Compound & Space group & Case & Method & Remark & Formation energy at the VBM for charge state -1 [eV] \\
\hline
GaBAs2 & P-4m2 & interstitial As, in the growth that favours it most & ML-r²SCAN with HSE06 band edges & further charges may be stable & 5.19 \\
ZnTa2O6 & P42/mnm & W on Ta's site, in the growth that favours it most & ML-r²SCAN with HSE06 band edges & further charges may be stable & 4.56 \\
Cu2MgGeSeTe3 & Cm & point defect V(Mg), in the growth that favours it most & ML-r²SCAN with HSE06 band edges & further charges may be stable & 1.38 \\
ordered AgIn0.5Al0.5Te2 & I-4 & point defect Mg(In), in the growth that favours it most & ML-r²SCAN+rVV10 with HSE06 band edges & further charges may be stable & 0.85 \\
CuZnGaSe3 & Cm & Li on Zn's site, in the growth that favours it most & ML-r²SCAN with HSE06 band edges & further charges may be stable & 0.51 \\
Cs2WO2(P2O7) & Pmmn & vanadium atom occupying a W lattice site, in the growth that favours it most & ML-r²SCAN with HSE06 band edges & further charges may be stable & 3.51 \\
Ag3TaTe2S2 & Cmm2 & point defect V(Te), in the growth that favours it most & ML-r²SCAN+rVV10 with HSE06 band edges & further charges may be stable & 3.91 \\
NaLaGa4S8 & Fddd & point defect P(S), in the growth that favours it most & ML-r²SCAN with HSE06 band edges & further charges may be stable & 3.00 \\
Ga4AlSb5 & R3m & O on Sb's site, in the growth that favours it most & ML-r²SCAN+rVV10 with HSE06 band edges & further charges may be stable & 4.19 \\
Pt2SnS6 & C2/m & point defect H(i), in the growth that favours it most & ML-r²SCAN+rVV10 with HSE06 band edges & further charges may be stable & 3.05 \\
Ba5Ca3Mg5Hg2Te15 & P-1 & point defect V(Te), in the growth that favours it most & ML-r²SCAN+rVV10 with HSE06 band edges & further charges may be stable & 3.38 \\
Tm3B5O12 & Pmna & point defect N(O), in the growth that favours it most & ML-r²SCAN with HSE06 band edges & further charges may be stable & 5.10 \\
germanium ditelluride & Fdd2 & point defect Cl(Te), in the growth that favours it most & ML-r²SCAN+rVV10 with HSE06 band edges & further charges may be stable & 1.69 \\
Ca3TeS2 & P-3m1 & point defect V(Ca), in the growth that favours it most & ML-r²SCAN with HSE06 band edges & further charges may be stable & 2.50 \\
Cu2WO4 & P-1 & Sr on Cu's site, in the growth that favours it most & ML-r²SCAN with HSE06 band edges & further charges may be stable & 4.97 \\
ordered Cd0.5Zn0.5S & Pmc21 & point defect H(i), in the growth that favours it most & ML-r²SCAN with HSE06 band edges & further charges may be stable & 4.22 \\